Predictions of a model fitted to DFT.

We ran ML-r2SCAN on an YIr2Si(110) slab (Fm-3m) and found that its vacuum work function is 3.45 eV.
We ran ML-r2SCAN+D3 on non-crystalline Ga–Ge–S (6 at.% Ga, 11 at.% Ge and 83 at.% S) (remark: a learned potential made the glass) and found that its formation energy per atom is -0.12 eV atom⁻¹.